- Ir<sub>3</sub>Rh<sub>3</sub>Ti<sub>2</sub> [Pm]: ML-r2SCAN meta-GGA bare plasma frequency ω<sub>pl</sub> 4.91 eV
- Fe<sub>3</sub>Ga<sub>2</sub>Gd<sub>3</sub>Ca<sub>2</sub>P<sub>2</sub> [P2]: ML-r2SCAN meta-GGA bare plasma frequency ω<sub>pl</sub> 1.64 eV
- BaSr3InBi4O13 [P-3m1]: ML-r2SCAN meta-GGA bare plasma frequency ω<sub>pl</sub> 2.57 eV
- HfFeRh2 [I4/mmm]: ML-r2SCAN meta-GGA bare plasma frequency ω<sub>pl</sub> 4.67 eV
- ZnPd<sub>8</sub>Mg<sub>3</sub> [R3m]: ML-r2SCAN meta-GGA bare plasma frequency ω<sub>pl</sub> 4.59 eV
- Bi<sub>3</sub>PdLa [Amm2]: ML-r²SCAN+rVV10 bare plasma frequency ω<sub>pl</sub> 3.69 eV
- PdPt<sub>4</sub>NiSi<sub>2</sub> [P4/mmm]: ML-r2SCAN meta-GGA bare plasma frequency ω<sub>pl</sub> 3.65 eV
- AgRhLa [Cmcm]: ML-r2SCAN meta-GGA bare plasma frequency ω<sub>pl</sub> 3.75 eV
- Al<sub>3</sub>Au<sub>7</sub>Sr<sub>2</sub> [P2/m]: ML-r2SCAN meta-GGA r2SCAN plasma frequency 5.13 eV
- MnNbTa [I4mm]: ML-r2SCAN meta-GGA bare plasma frequency ω<sub>pl</sub> 5.46 eV
- Nb4InAl [C2/m]: ML-r2SCAN meta-GGA bare plasma frequency ω<sub>pl</sub> 3.77 eV
- Al<sub>2</sub>Au<sub>2</sub>PdFeTi<sub>2</sub> [P-4m2]: ML-r2SCAN meta-GGA bare plasma frequency ω<sub>pl</sub> 3.63 eV
- In<sub>2</sub>Fe<sub>2</sub>Si<sub>2</sub>IrRu<sub>8</sub> [Pnma]: ML-r²SCAN, from the Fermi surface average unscreened plasma frequency 2.60 eV
- Zn<sub>2</sub>Pd<sub>9</sub>Mo [P4/mmm]: ML-r2SCAN meta-GGA bare plasma frequency ω<sub>pl</sub> 3.20 eV
- Hf6MgIn6SbPd5 [C2]: ML-r2SCAN meta-GGA bare plasma frequency ω<sub>pl</sub> 2.08 eV
- PdRhLiSb [P4/nmm]: ML-r2SCAN meta-GGA bare plasma frequency ω<sub>pl</sub> 4.96 eV
- PtGaCu [C2/m]: ML-r2SCAN meta-GGA bare plasma frequency ω<sub>pl</sub> 6.54 eV
- In<sub>5</sub>Mn<sub>2</sub>Hf<sub>4</sub> [Pbam]: ML-r2SCAN meta-GGA bare plasma frequency ω<sub>pl</sub> 2.62 eV
- RhSb [P6<sub>3</sub>/mmc]: ML-r2SCAN meta-GGA bare plasma frequency ω<sub>pl</sub> 6.19 eV
- tetragonal Er₂RhZn₃Ge₄ (erbium rhodium zinc germanide) [P4̄m2, No. 115]: ML-r2SCAN meta-GGA bare plasma frequency ω<sub>pl</sub> 4.10 eV
- Y3N [Immm]: ML-r²SCAN+rVV10 bare plasma frequency ω<sub>pl</sub> 2.54 eV
- AlPtMn [P6<sub>3</sub>/mmc]: ML-r2SCAN meta-GGA bare plasma frequency ω<sub>pl</sub> 6.22 eV
- Co5RhPt2 [I4mm]: ML-r2SCAN meta-GGA bare plasma frequency ω<sub>pl</sub> 5.55 eV
- Pd<sub>4</sub>Li<sub>3</sub>Sb [I4/mmm]: ML-r²SCAN, from the Fermi surface average unscreened plasma frequency 5.30 eV
- Zn<sub>2</sub>Pd<sub>2</sub>Pt<sub>5</sub> [Cmce]: ML-r2SCAN meta-GGA bare plasma frequency ω<sub>pl</sub> 3.81 eV
- PdCuCa<sub>2</sub> [P6<sub>3</sub>/mmc]: ML-r²SCAN+rVV10 bare plasma frequency ω<sub>pl</sub> 4.49 eV
- FeCoSr<sub>2</sub>O<sub>6</sub> [Cmmm]: ML-r²SCAN+U bare plasma frequency ω<sub>pl</sub> 2.68 eV
- PtPd<sub>2</sub>Ni<sub>6</sub>Ca<sub>3</sub> [R-3m]: ML-r2SCAN meta-GGA bare plasma frequency ω<sub>pl</sub> 3.09 eV
- CdRhZr<sub>4</sub> [P4/mmm]: ML-r2SCAN meta-GGA bare plasma frequency ω<sub>pl</sub> 3.55 eV
- CuPdSc<sub>2</sub> [Fm-3m]: ML-r2SCAN meta-GGA bare plasma frequency ω<sub>pl</sub> 5.77 eV
- SnIn<sub>3</sub>Cu<sub>2</sub> [P4/nmm]: ML-r2SCAN meta-GGA bare plasma frequency ω<sub>pl</sub> 7.21 eV
- Sn<sub>4</sub>V<sub>8</sub>Nb<sub>3</sub>Y [Cmce]: ML-r2SCAN meta-GGA bare plasma frequency ω<sub>pl</sub> 1.79 eV